Surrogate-model predictions

* MAX-phase Zr₂InN(0001)/hexagonal Pd₂Si(0001) interface: ML-r2SCAN+rVV10 work of separation 4.4 J/m²